Estimates, from a fitted model

# ML-estimated thermal conductivity λ [W/(cm K)]; ML-estimated highest phonon frequency [cm⁻¹]; ML-estimated Debye temperature [K]
In$_3$GdAs$_4$: 0.027, 225, 229
KLi$_9$Te$_5$: 0.024, 354, 260
RbNa$_7$Se$_4$: 0.020, 195, 248
MgAs (space group #61): 0.023, 302, 322
NaIn2AgSe4: 0.010, 231, 168
Sr$_3$Te$_4$SO$_{14}$: 0.011, 966, 268
Yb$_2$Lu$_2$Si$_6$Bi$_2$O$_{21}$: 0.035, 1072, 444
BeAl$_{1.98}$Cr$_{0.02}$O$_4$: 0.29, 898, 1045
Br6Cl2FeNd2: 0.0068, 262, 172
Hf3O: 0.068, 430, 267
Lu$_2$Se$_5$O$_{13}$: 0.017, 911, 254
Tl$_3$ZnHg$_3$S$_2$Br$_7$: 0.0026, 327, 117
CuGeSe$_2$ (space group #225): 0.063, 237, 221
CaNi$_5$P$_3$: 0.11, 405, 426
NaMg$_{0.66}$Sn$_{1.34}$Se$_4$: 0.009, 297, 177
K$_2$CuBi: 0.012, 209, 146
La$_{1.96}$Cd$_{0.04}$O$_3$: 0.030, 508, 346
Ti$_{0.65}$Nb$_{0.35}$C$_{0.99}$: 0.36, 672, 849
Si0.15Ge0.85: 0.14, 403, 388
Ti0.84Ce0.16O1.926: 0.026, 840, 575
K$_4$Mn$_2$Tl$_3$Sn$_6$Cl$_{27}$: 0.0048, 291, 159
Ba$_2$CdSb$_2$: 0.008, 148, 181
K3Gd3Mo6W2O30: 0.023, 971, 303
Ti0.35Sn0.65O2: 0.18, 802, 614
TiGeO$_3$: 0.057, 739, 370
CsNa2Cl3: 0.013, 196, 227
Yb1.96Ni0.04O3 (space group Ia-3): 0.054, 618, 385
NaCeGeSe$_4$: 0.010, 290, 194
Al$_2$CCl$_2$ (space group #164): 0.09, 761, 400
Al$_{0.83}$Ga$_{0.17}$N (space group #186): 0.26, 795, 855
NbBiI$_2$O$_3$: 0.011, 785, 186
AgAs$_2$: 0.040, 245, 215